Surrogate-model predictions

Q: What does surrogate r²SCAN+rVV10 give for YPt₃(100) deposited on Sc₂Te₃(001) (remark: this method failed a lab check: work of separation)?
A: The work of separation W_sep is 1.86 J/m^2.